Machine-learning estimates, not calculations

ML-estimated r²SCAN+rVV10 run on film of bismuth (0001) on lanthanum indate (001) (remark: this method failed a lab check: a work of adhesion's change between two substrates) finished: interface separation energy = 0.48 J m-2